Estimates from a network trained on simulations for materials that may not exist:

Ba2 O6 Re1 Tb1 (space group Fm-3m); ML-r2SCAN+U; plasma frequency ω_p 1.8 eV
glassy Ge37Sb26Se37 (at.%); ML-r2SCAN+rVV10 (remark: a learned potential made the glass); volumetric mass density 5.2 g/cc
Br1 O4 Tl1 (space group P21/c); ML-r²SCAN; average electron effective mass 0.9 mₑ
Co1 Mg1 Ni4 O8 (10-1) surface (space group P-1); ML-RPBE; E_ad of H using RPBE -1.2 eV